# Estimates from a network trained on simulations for materials that may not exist (not first-principles results)

formula & symmetry & system & method & remark & result \\
\hline
tetragonal YOF & P4/nmm, No. 129 & Co substitutional on Y & ML-r2SCAN with HSE06 band edges & further charges may be stable & acceptor level (0/1-) above E_v 2.87 eV \\
orthorhombic Ga5Ti6Zr4N5 (150) & Cmcm, No. 63 & - & ML-r2SCAN+rVV10 & - & work function φ 3.77 eV \\
tetragonal CdO & I4/m, No. 87 & vacancy on the O sublattice & ML-DD-RSH-CAM & further charges may be stable & donor level (1+/0) above E_v 2.11 eV \\
crystalline Pt3AlN4 in contact with a-Al2O3 & - & - & ML-r²SCAN & a learned potential made the glass; this method failed a lab check & EWF 4.64 eV \\